According to ML-r²SCAN, ScCrTaO7 (P-1) has an electronic part of the relative permittivity at the r²SCAN level of 4.1.
At the ML-r2SCAN+rVV10 level, Al0.82Ge0.09Sn0.09O1.59 glass (remark: a learned potential made the glass) shows a density of 3.8 g/cm³.
According to ML-r2SCAN+rVV10, a Pt3TeSe2(100) slab (Cmcm) has an E_vac − E_F of 5.1 eV.
According to ML-r²SCAN, Fe4Zr3O12 (Cc) has an electronic dielectric constant of 5.9.
At the ML-HSE06 level, an YAgSe2(0001) slab (P-3m1) (from the bulk band edges) shows an ionization potential (IP) of 5.2 eV.
At the ML-r2SCAN with HSE06 band edges level, the PdTe/ZnO(0001) interface (remark: this method failed a lab check) shows a Schottky barrier to the conduction band of -0.4 eV.
At the ML-r²SCAN level, BaRhSbO6 (P312) shows a formation energy of -1.7 eV per atom.
According to ML-r²SCAN, a (01-1)-oriented surface of hatchite (TlAgPbAs2S5) has a surface formation energy of 0.2 J m-2.